Calculated results with some random noise added

[approximate hybrid DFT (HSE06)] 2H-WS2 (P63/mmc), missing W atom paired with Mo replacing W: (0/−1) level relative to the valence band maximum = 0.31 eV
[approximate hybrid DFT (HSE06)] cubic GaSb, Zn replacing Ga paired with Te replacing Sb: association energy (Te_{Sb}[+1] + Zn_{Ga}[−1] → (Te_{Sb}-Zn_{Ga})[0], positive if bound) = 0.3 eV
[approximate hybrid DFT (HSE06)] monoclinic ZrO2 (P21/c), oxygen divacancy: association energy (V_{O}[−1] + V_{O}[−1] → (V_{O}-V_{O})[−2], positive if bound) = 0.09 eV
[approximate hybrid DFT (HSE06)] 4H-SiC, missing C atom paired with S replacing C: association energy (S_{C}[+1] + V_{C}[0] → (S_{C}-V_{C})[+1], positive if bound) = 2.35 eV
[approximate hybrid DFT (HSE06)] beta-Ga2O3, missing Ga atom paired with In replacing Ga (remark: In_Ga–v_Ga can rearrange into a lower defect; v_Ga can rearrange into a lower defect): association energy (In_{Ga}[0] + V_{Ga}[−1] → (In_{Ga}-V_{Ga})[−1], positive if bound) = 0.15 eV
[approximate DFT (r2SCAN)] AlN (P63mc), migration of the Cr interstitial, wurtzite, triply positive, unpaired electrons: 3: migration energy barrier Em parallel to the (0 0 1) plane = 2.37 eV
[approximate hybrid DFT (HSE06)] bixbyite In2O3 (Ia-3), Ge on In's site next to Hf on In's site: association energy (Fermi level at the host's own trapped hole's level, positive if bound) = -0.18 eV
[approximate hybrid DFT (HSE06)] wurtzite GaN (P63mc), missing Ga atom paired with Si replacing Ga: association energy (Si_{Ga}[+1] + V_{Ga}[0] → (Si_{Ga}-V_{Ga})[+1], positive if bound) = 0.66 eV
[approximate hybrid DFT (HSE06)] HfZrO4 (Pc), O self-interstitial paired with Si replacing Hf, an ordered alloy: (+2/0) level's depth below the conduction band minimum = 4.07 eV
[approximate hybrid DFT (HSE06)] corundum (Al2O3), Y replacing Al paired with F replacing O (remark: some electrons of F_O–Y_Al(-2) may be the host's own): association energy (F_{O}[−1] + Y_{Al}[0] + e⁻ → (F_{O}-Y_{Al})[−2], positive if bound) = 2.31 eV
[approximate hybrid DFT (HSE06)] HfO2 (Pca21), interstitial H atom paired with Sr replacing Hf: association energy (neutral defects, positive if bound) = 4.34 eV
[approximate hybrid DFT (HSE06)] 2H-MoS2 (P63/mmc), missing S atom paired with Ti replacing Mo: association energy (Ti_{Mo}[−1] + V_{S}[0] → (Ti_{Mo}-V_{S})[−1], positive if bound) = 0.5 eV
[approximate hybrid DFT (HSE06)] ZnTe (F-43m), migration of the S interstitial, zinc-blende, doubly negative: migration barrier in all three dimensions = 1 eV
[approximate hybrid DFT (HSE06)] cubic diamond (C), Be at a substitutional site paired with Be at a substitutional site: association energy (Be_{C}[−1] + Be_{C}[0] → (Be_{C}-Be_{C})[−1], positive if bound) = 2.81 eV
[approximate hybrid DFT (HSE06)] zinc-blende ZnS, interstitial H atom paired with Al replacing Zn: association energy (neutral defects, positive if bound) = 2.52 eV
[approximate DFT (r2SCAN)] Si2N2O (Cmc21), migration of the C interstitial, orthorhombic, net charge 0 (remark: At the highest saddle the closed shell isn't the lowest electronic state): migration barrier in all three dimensions = 3.74 eV